Rough figures, taken from calculations and perturbed at random

Calculations on Ga on Si's site next to interstitial Cu in alpha-quartz SiO2 (space group P3221) with approximate HSE06 yield a transition level above valence band (+1/0) of 2.73 eV.

Calculations on the Sr_Hf-Zr_Hf pair in monoclinic HfO2 (space group P21/c) with approximate HSE06 yield a position of the 0/-1 level above the VBM of 0.03 eV.

With approximate HSE06, we obtain for Cl on C's site next to Ti on Si's site in 4H-SiC (space group P63mc) a +1/0 level, VBM-referenced of 2.12 eV.

Calculations on the Sn_Zn substitutional defect directly beside Mg at a site normally held by Zn in zincite (ZnO) with approximate HSE06 (remark: at or just beyond a band edge in HSE06) yield a +1/0 ionization level above the VBM of 2.55 eV.

Calculations on a complex of N at an O site and a H_i interstitial in monoclinic ZrO2 with approximate HSE06 yield a +2/0 level, VBM-referenced of 1.84 eV.

Calculations on Ge on the Al sublattice and Ca substituting for Al side by side in wurtzite AlN (space group P63mc) with approximate HSE06 yield a transition level above valence band (+1/0) of 0.43 eV.